{"formula": "tetragonal In15PdTa15 intermetallic", "sg": "P4_2/n", "xc": "ML-r2SCAN", "E_form [eV per atom]": 0.00}
{"formula": "orthorhombic lithium manganese oxide Li12MnO7", "sg": "Pnma", "xc": "ML-r2SCAN+U", "E_form [eV per atom]": -2.00}
{"formula": "Cs24Mo7VO28", "sg": "P1", "xc": "ML-HSE06", "E_form [eV per atom]": -1.69}
{"formula": "monoclinic ScSn intermetallic", "sg": "C2/m", "xc": "ML-r2SCAN", "E_form [eV per atom]": -0.62}
{"formula": "monoclinic BaPt2Sn2 intermetallic", "sg": "P2_1/m", "xc": "ML-r2SCAN", "E_form [eV per atom]": -0.87}
{"formula": "MgSc2Mn3AlIn2", "sg": "I-4m2", "xc": "ML-r2SCAN", "E_form [eV per atom]": -0.24}
{"formula": "rhombohedral indium nitride In5N4", "sg": "R-3", "xc": "ML-r2SCAN", "E_form [eV per atom]": 0.07}
{"formula": "tetragonal Mg2Ag6In intermetallic", "sg": "I4/mmm", "xc": "ML-r2SCAN", "E_form [eV per atom]": -0.10}